Estimates, from a fitted model

# ML-estimated band gap [electronvolts]; ML-estimated Debye temperature [K]; ML-estimated volume modulus [GPa]; ML-estimated melting temperature [kelvins]
Cs<sub>11</sub>In<sub>6</sub>Cl<sub>29</sub> 4.83, 130, 11.8, 820
HgIO 2.08, 120, 29.2, 710
Sr<sub>3</sub>B<sub>2</sub>N<sub>4</sub> 3.49, 350, 72, 1600
ScAgP<sub>1.8</sub>Ge<sub>0.2</sub>Se<sub>6</sub> 1.51, 190, 32.4, 1000
EuIF 3.09, 180, 35.0, 1200
NaSm(PO<sub>3</sub>)<sub>2</sub> 6.00, 400, 70, 1300
NaClI<sub>3</sub> 1.86, 110, 11.4, 420
NaLuZnS<sub>3</sub> 3.27, 260, 45.3, 1500
Sr<sub>0.1</sub>Ca<sub>0.9</sub>F<sub>2</sub> 11.07, 480, 81, 1500
PtSeS 0.85, 230, 49.6, 1200
Ga0.9Cd0.1Sb0.9Te0.1 0.73, 250, 56, 920
BaCdOsSe<sub>4</sub> 0.91, 170, 37.0, 1200
Ta2Mg0.1Cd1.9O7 3.89, 410, 185, 1800
Ag<sub>0.25</sub>Na<sub>0.75</sub>SbS<sub>2</sub> 1.83, 210, 25.6, 770
AgLa(WO4)2 3.45, 290, 97, 1400
FeGa<sub>2.73</sub>Al<sub>0.27</sub> 0.39, 400, 101, 1000